Predictions of a model fitted to DFT for real and hypothetical materials

ML-r²SCAN with HSE06's shift gives amorphous Zr39Hf30Si20P11 oxide (remark: a learned potential made the glass; this method failed a lab check) a predicted Tauc gap of 5.46 eV.

ML-r²SCAN with HSE06's shift predicts that non-crystalline W0.51Hf0.49O2.51 (remark: a learned potential made the glass; this method failed a lab check) has a predicted Tauc gap of 4.16 eV.